Estimated by a model fitted to DFT

estimated HSE06 run on Si2N2O (Cmc21), Li_i interstitial beside Sc substituting for Si (remark: shallow levels aren't counted) finished: 0/-2 level, VBM-referenced = 5.77 eV